ML-r²SCAN with hybrid band edges gives GaN covered by a-La₀.₇Si₀.₃O₁.₆₅ (remark: a learned potential made the glass; this method failed a lab check) an electron barrier of 2.35 eV. ML-r²SCAN with hybrid band edges predicts that amorphous B1O1.29N0.14 on 4H-SiC (remark: a learned potential made the glass; this method failed a lab check) has an electron barrier of 3.60 eV. ML-r²SCAN with hybrid band edges gives amorphous Be0.8Ti0.2O1.2 on SiGe (remark: a learned potential made the glass; this method failed a lab check) an electron barrier of 1.59 eV. ML-r²SCAN with hybrid band edges gives ML WSe₂ covered by a-Al₀.₈Si₀.₂O₁.₆ (remark: a learned potential made the glass; this method failed a lab check) an electron barrier of 1.43 eV. ML-r²SCAN with hybrid band edges gives ML WSe₂ covered by a-Ga₀.₇La₀.₃O₁.₅ (remark: a learned potential made the glass; this method failed a lab check) an electron barrier of 0.90 eV. ML-r²SCAN with hybrid band edges gives ML MoSe₂ covered by a-Hf₀.₈Ti₀.₂O₁.₂₂N₀.₅₂ (remark: a learned potential made the glass; this method failed a lab check) an electron barrier of 1.05 eV. ML-r²SCAN with hybrid band edges predicts that Ge covered by a-In₀.₈Tm₀.₂O₁.₀₉N₀.₂₇ (remark: a learned potential made the glass; this method failed a lab check; 4f levels left out) has an electron barrier of -0.42 eV. ML-r²SCAN with hybrid band edges predicts that InGaAs₂ covered by a-LaO₁.₂₉N₀.₁₄ (remark: a learned potential made the glass; this method failed a lab check) has an electron barrier of 2.26 eV.